Output of a DFT surrogate for known or invented materials

## Sr4MnRu3Rh2 (space group P4/mmm)
ML-r2SCAN results
predicted energy gap: 0.00 eV

## AgAuGaSb (space group P3m1, #156)
ML-LDA results
bulk modulus B: 96 GPa

## interface of In0.3125Ga0.6875As with In0.1875Al0.8125As0.75Sb0.25, pseudomorphic on ZnTe(001)
ML-HSE06 + spin-orbit coupling results
remark: this method failed a lab check
VBM of In0.3125Ga0.6875As relative to In0.1875Al0.8125As0.75Sb0.25: 0.24 eV

## amorphous Ta17Ge10Te73
ML-r2SCAN+D3 results
remark: a learned potential made the glass
predicted gap without tail states: 1.09 eV

## SrTiO3/PbHf0.5Ti0.5O3 on SrTiO3(001)
an ML model of a dielectric-dependent hybrid + spin-orbit coupling results
remark: this method failed a lab check
VBM of SrTiO3 relative to PbHf0.5Ti0.5O3: -0.80 eV

## Ag3TaTe4(100) slab (space group I-42m, #121)
ML-r2SCAN+rVV10 results
IP: 5.26 eV

## a-Ca2La2O5/gallium arsenide interface
ML-r2SCAN with hybrid band edges results
remark: a learned potential made the glass; this method failed a lab check
conduction band offset (CBO, barrier for electrons): 1.70 eV

## MnGa2O5 (space group C2/c, #15)
ML-HSE06 results
G: 106 GPa

## LaFe4Si2 (space group P6_3/mmc, #194)
ML-r2SCAN results
bulk modulus B: 115 GPa

## calcium hafnium sulfide (CaHfS3) (space group Pnma, #62), Ca interstitial (Ca_i), under the most favorable growth conditions for the defect
ML-r2SCAN with HSE06 band edges results
remark: further charges may be stable
defect formation energy with E_F halfway between the VBM and CBM: 1.42 eV

## magnesium orthosilicate (Mg2SiO4) (space group Pnma, #62), neutral Si vacancy (V_Si), Si-rich conditions
ML-r2SCAN results
formation energy E_f: 13.85 eV

## cubic cesium potassium antimonide, Sn substitutional on Sb (Sn_Sb)
ML-r2SCAN+rVV10 with HSE06 band edges results
remark: further charges may be stable
(1+/0) level relative to the valence band maximum: 0.41 eV